Compound  Symmetry  Method  Remark  Result
Sr3Ir on amorphous HfO2 with 2 O/nm² between them  -  ML-r²SCAN  a learned potential made the glass  W_sep (unrelaxed) 2.66 J/m2
hexagonal Sr2CrNbO6  P63/mmc, No. 194  ML-PBEsol+U, on the structure from r²SCAN  -  high-frequency dielectric constant ε∞ 5.73